Properties predicted by machine learning for possibly hypothetical materials (not calculations):

We ran ML-DFT (r2SCAN) on a neutral P vacancy in SrFe2Co2P3N5 (Cmcm) (P-rich) and found that its formation energy is 3.40 eV.